Estimated by a model fitted to DFT

Within estimated r²SCAN+rVV10, the Pd2B(010) (Pnnm)/NiSb2(010) (Pnnm) interface is found to have an interfacial work of separation of 1.77 J/m^2.
Within estimated r²SCAN+rVV10, Pm-3m YPt3(110) on Pnma Co2Si(001) is found to have an interfacial work of separation of 4.06 J/m^2.